According to ML-r2SCAN+rVV10 with HSE06 band edges, a cubic CaTe (100)/cubic CsPbF3 (100) stack has a VBO (CaTe relative to CsPbF3) of 1.8 eV. According to ML-r2SCAN+rVV10 with HSE06 band edges, a cubic ZnS (111)B/tetragonal SrAu2O4 (110) stack has a VBO (ZnS relative to SrAu2O4) of 0.5 eV. At the ML-r2SCAN+rVV10 with HSE06 band edges level, a chalcopyrite CaGeN2 (110)/hexagonal BN (0001) stack shows a VBO (CaGeN2 relative to BN) of 1.7 eV. At the ML-r2SCAN+rVV10 with HSE06 band edges level, a hexagonal BN (0001)/tetragonal ZnSnP2 (110) stack shows a VBO (BN relative to ZnSnP2) of -1.3 eV. According to ML-r2SCAN+rVV10 with HSE06 band edges, Fm-3m NaCl(110) on P4/nmm BiOF(001) has a VBO (NaCl relative to BiOF) of 0.1 eV. According to ML-r2SCAN+rVV10 with HSE06 band edges, a rhombohedral InSe (0001)/cubic CdTe (110) stack has a VBO (InSe relative to CdTe) of -0.2 eV. At the ML-r2SCAN+rVV10 with HSE06 band edges level, a tetragonal Cu2HgSiTe4 (110)/tetragonal InGaAs2 (100) [zincblende (110)] stack, fit 2 shows a VBO (Cu2HgSiTe4 relative to InGaAs2) of 0.0 eV. At the ML-r2SCAN+rVV10 with HSE06 band edges level, a cubic BAs (110)/rhombohedral Al4C3 (0001) stack shows a VBO (BAs relative to Al4C3) of -0.1 eV. At the ML-r2SCAN+rVV10 with HSE06 band edges level, a monoclinic Zn2V2O7 (110)/orthorhombic FeP2 (010) stack shows a VBO (Zn2V2O7 relative to FeP2) of -1.9 eV. According to ML-r2SCAN+rVV10 with HSE06 band edges, Fm-3m HfO2(110) on R-3c GaF3(0001) has a VBO (HfO2 relative to GaF3) of 3.6 eV. At the ML-r2SCAN+rVV10 with HSE06 band edges level, R-3c NdAlO3(10-14) on Fm-3m PbSe(100) (remark: 4f levels left out) shows a VBO (NdAlO3 relative to PbSe) of -3.1 eV. At the ML-r2SCAN+rVV10 with HSE06 band edges level, a trigonal AlPO4 (0001)/cubic ZnGa2O4 (111) stack, fit 2 shows a VBO (AlPO4 relative to ZnGa2O4) of -0.9 eV.